ML-r²SCAN gives a Sn₃La₃AsSeS₈(010) slab [#44] a predicted gap at face of 0.90 eV.
ML-r²SCAN predicts that a MgGe₄O₅(101) slab [#82] has a predicted gap at face of 2.18 eV.
ML-r²SCAN gives a NaLuS₂O₈(010) slab [#2] a predicted gap at face of 6.15 eV.
ML-r²SCAN predicts that the (110) surface of HgCd3S4 [Pmn21] has a predicted gap at face of 1.10 eV.
ML-r²SCAN predicts that a CdMn₃Te₃O₁₂(110) slab [#74] has a predicted gap at face of 0.35 eV.
ML-r2SCAN+rVV10 predicts that the (210) surface of CaSe [Fm-3m] has a predicted gap at face of 2.48 eV.
ML-r²SCAN gives the (100) surface of Ba10CaCdO12 [P21/c] a predicted gap at face of 2.36 eV.
ML-r²SCAN predicts that the (102) surface of KPrO2 [P21/c] (remark: 4f levels left out) has a predicted gap at face of 3.10 eV.
ML-r2SCAN+U gives the (001) surface of Pb2VF8 [C2/m] a predicted gap at face of 1.54 eV.
ML-r²SCAN predicts that a Na₄P₂Se₇(001) slab [#15] has a predicted gap at face of 1.77 eV.
ML-r2SCAN+rVV10 predicts that an In₄GaSb₅(010) slab [#44] has a predicted gap at face of 0.14 eV.
ML-r²SCAN predicts that an In₂SrRa₂O₆(103) slab [#139] has a predicted gap at face of 0.63 eV.
ML-r2SCAN+rVV10 predicts that a Ta₂SnF₁₂(101) slab [#2] has a predicted gap at face of 4.58 eV.
ML-r2SCAN+rVV10 gives a TaSr₃P₃O(001) slab [#62] a predicted gap at face of 1.62 eV.
ML-r2SCAN+U gives a WAl₂O₆(203̄) slab [#5] a predicted gap at face of 2.70 eV.
ML-r²SCAN predicts that a CdGeP₂(110) slab [#122] has a predicted gap at face of 1.00 eV.
ML-r2SCAN+U predicts that a B₁₀O₁₁(010) slab [#2] has a predicted gap at face of 3.29 eV.
ML-r2SCAN+rVV10 gives a PS(001) slab [#14] a predicted gap at face of 2.63 eV.
ML-r²SCAN predicts that an InRa₂O₃Br(102) slab [#129] has a predicted gap at face of 1.21 eV.
ML-r²SCAN gives a ZrBa₂Cl₈(100) slab [#62] a predicted gap at face of 3.57 eV.
ML-r2SCAN+rVV10 predicts that a SnTe(150) slab [#36] has a predicted gap at face of 0.44 eV.
ML-r²SCAN gives a Cs₃YbSe₃O₁₂(010) slab [#9] a predicted gap at face of 0.79 eV.
ML-r²SCAN gives a V₂ScBiO₈(011̄2) slab [#164] a predicted gap at face of 2.79 eV.
ML-r²SCAN predicts that a MgCuO₄(011̄) slab [#2] has a predicted gap at face of 0.64 eV.
ML-r²SCAN predicts that a Nb₂MgO₄(100) slab [#57] has a predicted gap at face of 0.16 eV.
ML-r2SCAN+rVV10 gives a Sc₂S₃(101̄) slab [#11] a predicted gap at face of 1.52 eV.
ML-r²SCAN gives a Tl₂SeOF₄(001) slab [#63] a predicted gap at face of 3.86 eV.
ML-r2SCAN+U predicts that the (001) surface of SrNiP2O7 [P21/c] has a predicted gap at face of 3.65 eV.
ML-r2SCAN+U gives a Cr₂CuO₄(111) slab [#59] a predicted gap at face of 0.12 eV.
ML-r2SCAN+U predicts that a MnSrF₄(001) slab [#88] has a predicted gap at face of 4.27 eV.
ML-r2SCAN+rVV10 gives an AlAgSb₂(110) slab [#122] a predicted gap at face of 0.52 eV.
ML-r2SCAN+rVV10 gives the (10-11) surface of Cr2Se2S [R-3m] a predicted gap at face of 0.43 eV.